Approximate values from a learned model for materials that may not exist (not calculations):

With ML-r2SCAN with HSE06 band edges, we obtain for As on Ge's site in ZnGeAs2 [I-42d] (remark: further charges may be stable) a transition level below conduction band (+1/0) of 0.17 eV.
Calculations on Te vacancy in Cu3NbTe4 [P-43m] with ML-r2SCAN+rVV10 with HSE06 band edges (remark: further charges may be stable) yield a transition level below conduction band (+1/0) of 0.87 eV.
With ML-r2SCAN with HSE06 band edges, we obtain for an O interstitial in Sr2Pr3Nb3O14 [C2] (remark: further charges may be stable; 4f levels left out) a transition level below conduction band (+1/0) of 3.63 eV.
Calculations on Gd on Ca's site in CaLaAgTe3 [P21/m] with ML-r2SCAN+rVV10 with HSE06 band edges (remark: further charges may be stable; 4f levels left out) yield a transition level below conduction band (+1/0) of 0.04 eV.
Calculations on F incorporated on the Te sublattice in dipotassium ditelluride (KTe) [P21/c] with ML-hybrid DFT (HSE06) (remark: further charges may be stable) yield a transition level below conduction band (+1/0) of 1.16 eV.
With ML-hybrid DFT (HSE06), we obtain for C incorporated on the N sublattice in Li8N2Te [I41md] (remark: further charges may be stable) a transition level below conduction band (+1/0) of 2.57 eV.
Calculations on Ni incorporated on the N sublattice in luzonite-type In0.25Ga0.75N with ML-hybrid DFT (HSE06) (remark: further charges may be stable) yield a transition level below conduction band (+1/0) of 1.22 eV.
Calculations on a F-site vacancy in CdHf2F10 [C2/c] with ML-hybrid DFT (HSE06) (remark: further charges may be stable) yield a transition level below conduction band (+1/0) of 1.82 eV.
With ML-r2SCAN with HSE06 band edges, we obtain for a Sc interstitial in scandium trifluoride (ScF3) [P-4b2] (remark: further charges may be stable) a transition level below conduction band (+1/0) of 1.13 eV.
With ML-DD-RSH-CAM, we obtain for O incorporated on the P sublattice in Sc7Ga6P3N10 [P21/c] (remark: further charges may be stable) a transition level below conduction band (+1/0) of 0.69 eV.
Calculations on a S interstitial in AgGa5S8 [F-43m] with ML-r2SCAN with HSE06 band edges (remark: further charges may be stable) yield a transition level below conduction band (+1/0) of 0.65 eV.
With ML-DD-RSH-CAM, we obtain for N incorporated on the O sublattice in Dy(BrO3)3 [P21/c] (remark: further charges may be stable; 4f levels left out) a transition level below conduction band (+1/0) of 4.34 eV.
With ML-r2SCAN+rVV10 with HSE06 band edges, we obtain for F incorporated on the Se sublattice in ordered Hg0.25Cd0.75Se [Pmn21] (remark: further charges may be stable) a transition level below conduction band (+1/0) of 0.00 eV.
Calculations on a Tm-site vacancy in thulium tantalate (TmTaO4) [P2/c] with ML-hybrid DFT (HSE06) (remark: further charges may be stable; 4f levels left out) yield a transition level below conduction band (+1/0) of 4.70 eV.
With ML-hybrid DFT (HSE06), we obtain for P incorporated on the Si sublattice in andalusite (Al2SiO5) (remark: further charges may be stable) a transition level below conduction band (+1/0) of 1.41 eV.
With ML-r2SCAN with HSE06 band edges, we obtain for Al incorporated on the Sn sublattice in magnesium orthostannate (Mg2SnO4) [Pbam] (remark: further charges may be stable) a transition level below conduction band (+1/0) of 3.77 eV.